Fe₄Ni₃YSi₁₆ (space group #123)
functional: ML-r2SCAN, quasi-harmonic to first order
mean linear thermal expansion at 300 K by r2SCAN: 8.7 10⁻⁶/K